A fitted model's guesses (not simulated directly).

ML-HSE06 gives TlZnScS3 in Cmcm an estimated lowest direct bandgap including spin-orbit interaction of 2.81 eV.
ML-HSE06 gives TlPrN$_2$ in R$\bar{3}$m (remark: 4f levels left out) an estimated lowest direct bandgap including spin-orbit interaction of 1.67 eV.
ML-GW (G0W0 from r²SCAN) gives ordered NaTa$_{0.5}$Nb$_{0.5}$O$_3$ in P4mm an estimated lowest direct bandgap including spin-orbit interaction of 4.32 eV.
ML-HSE06 predicts that Sr$_8$MgSbN$_5$ in Ama2 has an estimated lowest direct bandgap including spin-orbit interaction of 1.21 eV.
ML-r²SCAN+rVV10 predicts that Tl$_3$GaSeCl$_{10}$ in Imm2 has an estimated lowest direct bandgap including spin-orbit interaction of 2.37 eV.
ML-r²SCAN+rVV10 gives K$_7$O$_2$IF$_2$ in I4/mmm an estimated lowest direct bandgap including spin-orbit interaction of 1.41 eV.
ML-HSE06 predicts that KLiThTe$_3$ in Amm2 has an estimated lowest direct bandgap including spin-orbit interaction of 1.95 eV.
ML-HSE06 predicts that Ba6Cr4Ag3Te2C3O28 in P1 has an estimated lowest direct bandgap including spin-orbit interaction of 1.85 eV.
ML-HSE06 gives MgMn3Ga4F16 in Pban an estimated lowest direct bandgap including spin-orbit interaction of 4.31 eV.
ML-r²SCAN+rVV10 gives BaCa$_2$Se$_3$ in P$\bar{3}$m1 an estimated lowest direct bandgap including spin-orbit interaction of 2.71 eV.
ML-r²SCAN+rVV10 gives CsTlSiF$_6$ in Cm an estimated lowest direct bandgap including spin-orbit interaction of 5.57 eV.
ML-HSE06 gives CsNpCl$_6$ in F$\bar{4}$3m an estimated lowest direct bandgap including spin-orbit interaction of 2.27 eV.
ML-r²SCAN+rVV10 predicts that Na2BiSbS4 in P2/m has an estimated lowest direct bandgap including spin-orbit interaction of 1.19 eV.
ML-r²SCAN+rVV10 gives Rb3Na3In2Sb4 in Ibam an estimated lowest direct bandgap including spin-orbit interaction of 0.78 eV.
ML-HSE06 predicts that ordered Mg$_{0.75}$Cd$_{0.25}$S in Pmn2$_1$ has an estimated lowest direct bandgap including spin-orbit interaction of 3.86 eV.
ML-HSE06 predicts that XeBrO$_3$F in P2$_1$/c has an estimated lowest direct bandgap including spin-orbit interaction of 4.10 eV.
ML-r²SCAN+U predicts that Bi$_4$ScAl$_7$O$_{18}$ in P2 has an estimated lowest direct bandgap including spin-orbit interaction of 3.24 eV.
ML-r²SCAN gives K$_2$PbGeO$_4$ in Pmmn an estimated lowest direct bandgap including spin-orbit interaction of 3.58 eV.
ML-r²SCAN+rVV10 gives K$_2$AgIn$_3$I$_6$ in C2/m an estimated lowest direct bandgap including spin-orbit interaction of 2.24 eV.
ML-GW (G0W0 from r²SCAN) predicts that ordered Mg$_{0.75}$Cd$_{0.25}$Se in Pmn2$_1$ has an estimated lowest direct bandgap including spin-orbit interaction of 3.81 eV.
ML-r²SCAN+rVV10 gives AuIO$_2$ in C2 an estimated lowest direct bandgap including spin-orbit interaction of 1.16 eV.
ML-r²SCAN+rVV10 predicts that NaAgSrBr$_4$ in Imma has an estimated lowest direct bandgap including spin-orbit interaction of 3.34 eV.
ML-r²SCAN+rVV10 predicts that Ba$_3$PtSb$_2$ in Pnma has an estimated lowest direct bandgap including spin-orbit interaction of 0.34 eV.
ML-r²SCAN+rVV10 predicts that Li$_8$PrMgTl$_3$Br$_{16}$ in P$\bar{3}$1c (remark: 4f levels left out) has an estimated lowest direct bandgap including spin-orbit interaction of 3.63 eV.
ML-r²SCAN+rVV10 predicts that AgCuVSe3 in P212121 has an estimated lowest direct bandgap including spin-orbit interaction of 0.47 eV.
ML-r²SCAN+rVV10 predicts that K$_2$BeI$_4$ in P2$_1$ has an estimated lowest direct bandgap including spin-orbit interaction of 4.37 eV.
ML-HSE06 predicts that Lu$_2$O$_2$(O$_2$) in P2$_1$/c has an estimated lowest direct bandgap including spin-orbit interaction of 5.66 eV.
ML-r²SCAN+rVV10 gives ordered Cs$_{0.25}$Rb$_{0.75}$Br in I4/mmm an estimated lowest direct bandgap including spin-orbit interaction of 4.64 eV.
ML-HSE06 predicts that ZnAlSbO5 in C2/c has an estimated lowest direct bandgap including spin-orbit interaction of 4.19 eV.
ML-r²SCAN+rVV10 gives SnGeSe2 in Pnma an estimated lowest direct bandgap including spin-orbit interaction of 1.00 eV.
ML-HSE06 predicts that K$_2$TeO$_4$ in Pnma has an estimated lowest direct bandgap including spin-orbit interaction of 4.77 eV.
ML-r²SCAN+rVV10 predicts that Pb$_4$O$_2$(MoO$_4$)(OH)$_2$ in P$\bar{1}$ has an estimated lowest direct bandgap including spin-orbit interaction of 2.48 eV.